Approximate values from a learned model for known or invented materials (not calculations):

ML-r2SCAN+U and HSE06 predicts that SrYPuO6 (P-31c, trigonal) has a high-frequency relative permittivity of 4.0.